Estimated by a model fitted to DFT

wurtzite GaN, substitutional lanthanum on the gallium sublattice next to a manganese atom occupying a gallium site; ML-HSE06 (remark: shallow levels aren't counted); distance of the +2/+1 level below the conduction band 2.81 eV
hexagonal La2O3, Sr_La-Zn_La complex; ML-HSE06 (remark: shallow levels aren't counted); energy of the -1/-2 transition below the conduction band bottom 4.26 eV